Surrogate-model predictions

With ML-r2SCAN+rVV10, we obtain for a Rh(110)/CoGe(100) junction an interfacial work of separation of 4.7 J/m2.